Surrogate-model predictions

* Fm-3m LaSb(100) on Fm-3m Au(100): ML-predicted r²SCAN+rVV10 interface separation energy 1.79 J m⁻²
* Fm-3m CsF(100) on P-62m SrAs(10-10): ML-predicted r²SCAN+rVV10 interface separation energy 0.68 J m⁻²
* film of Mo2N (100) [I4_1/amd] on Li3P (10-10) [P6_3/mmc]: ML-predicted r²SCAN+rVV10 (remark: this method failed a lab check: work of separation) interface separation energy 1.22 J m⁻²
* film of Pd4Se (100) [P-42_1c] on Ti (0001) [P6_3/mmc]: ML-predicted r²SCAN+rVV10 interface separation energy 5.37 J m⁻²